Sn2Na2Se3 (100) surface in I2_13, from the bulk band edges by ML-r2SCAN+rVV10 => IP 4.3 eV
InCdPSe (11-20) surface in R3m, from the bulk band edges by ML-r2SCAN+rVV10 => IP 5.6 eV
PtZnBa3O6 (11-20) surface in R-3c, from the bulk band edges by ML-r²SCAN => IP 2.9 eV
Nb2SrO6 (10-10) surface in P-31m, from the bulk band edges by ML-r²SCAN => IP 7.4 eV
CdCu2GeTe4 (101) surface in Pmmn, from the bulk band edges by ML-r2SCAN+rVV10 => IP 4.9 eV
Sm4Nb2O11 in P-1, (101) surface, from the bulk band edges by ML-HSE06 (remark: 4f levels left out) => IP 7.3 eV
AlAgTe2 (110) surface in Ibam, from the bulk band edges by ML-r2SCAN+rVV10 => IP 5.3 eV
Na3BAs2 (11-1) surface in C2/c, from the bulk band edges by ML-r2SCAN+rVV10 => IP 3.7 eV
NaTi2SbO6 in R3, (10-10) surface, from the bulk band edges by ML-HSE06 => IP 6.1 eV
Sr4Sb2O (101) surface in I4/mmm, from the bulk band edges by ML-HSE06 => IP 2.7 eV
InAmO3 (10-10) surface in P6_3/mmc, from the bulk band edges by ML-HSE06 => IP 5.6 eV
Be2Sn3O8 in C2/m, (001) surface, from the bulk band edges by ML-HSE06 => IP 8.3 eV
CoInS3 (021) surface in F222, from the bulk band edges by ML-r²SCAN => IP 5.9 eV
thortveitite-type Mn2As2O7 (110) surface, from the bulk band edges by ML-HSE06 => IP 7.2 eV
ZnPrSbO (001) surface in P1, from the bulk band edges by ML-HSE06 (remark: 4f levels left out) => IP 4.6 eV
Rh2BeO4 (111) surface in Fd-3m, from the bulk band edges by ML-r²SCAN => IP 4.7 eV